Estimated by a model fitted to DFT

[surrogate r2SCAN] Ge in Fd-3m, Ti migration by the vacancy mechanism, diamond-cubic, on Ge's site, paired with a vacancy of Ge, charge +1: migration barrier = 1.45 eV
[ML-predicted HSE06] diamond cubic Si, defect pair of a cobalt interstitial defect and substitutional vanadium: E_bind (isolated defects minus complex) for Fermi energy at the conduction band edge = 0.92 eV
[ML-estimated HSE06] wurtzite AlN in P6₃mc, No. 186, defect pair of a selenium-for-nitrogen substitution and an arsenic-for-nitrogen substitution: E_bind (isolated defects minus complex) for As_N•• + Se_N• -> (As_N-Se_N)••• = -0.4 eV
[surrogate HSE06] 4H-SiC, defect pair of an oxygen-for-silicon substitution and a boron-for-silicon substitution: E_bind (isolated defects minus complex) for Fermi energy at the conduction band edge = 0.14 eV
[ML-HSE06] zinc-blende GaAs in F-43m, No. 216, defect pair of a phosphorus-for-gallium substitution and a lithium-for-gallium substitution: E_bind (isolated defects minus complex) for Li_Ga′′ + P_Ga•• -> (Li_Ga-P_Ga)× = 1.29 eV
[ML-HSE06] theta-Al₂O₃ in C2/m, No. 12, defect pair of a tellurium-for-oxygen substitution and a sulfur-for-oxygen substitution (remark: shallow levels aren't counted): trap level Et − Ev (+/0) = 2.12 eV
[ML-predicted HSE06] monoclinic HfO₂, defect pair of an oxygen interstitial and a copper interstitial defect (remark: shallow levels aren't counted): trap depth Ec − Et (−/3−) = 0.44 eV
[surrogate HSE06] low quartz (SiO₂), defect pair of a tin-for-silicon substitution and a phosphorus-for-oxygen substitution (remark: shallow levels aren't counted): trap level Et − Ev (4+/3+) = 0.57 eV
[ML-predicted HSE06] InGaZnO₄ in P2/m, No. 10, defect pair of a nitrogen interstitial defect and a lanthanum-for-gallium substitution, ordered alloy: E_bind (isolated defects minus complex) for neutral pair from neutral constituents = 0.12 eV
[ML-r2SCAN] BN in F-43m, K migration by the interstitial mechanism, zinc-blende, charge +1: migration barrier = 1.81 eV
[ML-r2SCAN] ZnO in P6₃mc, No. 186, titanium diffusing interstitially, wurtzite, triply positive: migration barrier = 1.21 eV
[estimated HSE06] rutile SnO2 in P42/mnm, C on O's site next to interstitial Li: E_bind (isolated defects minus complex) for Fermi energy at mid-gap = -0.54 eV
[ML-r2SCAN] GaSb in F-43m, No. 216, cobalt diffusing interstitially, zinc-blende, triply positive: migration barrier = 0.88 eV
[ML-r2SCAN] LiTaO₃ in R3c, No. 161, gallium diffusing interstitially, rhombohedral, triply positive: migration barrier = 1.93 eV
[ML-estimated HSE06] CaF₂ in Fm-3m, No. 225, zirconium–vacancy pair moving on the calcium sublattice, fluorite-type, net charge 0: migration barrier = 2.87 eV
[ML-HSE06] β-Ga2O3 in C2/m, Zr on Ga's site next to interstitial Mn (remark: shallow levels aren't counted): trap level Et − Ev (3+/2+) = 2.2 eV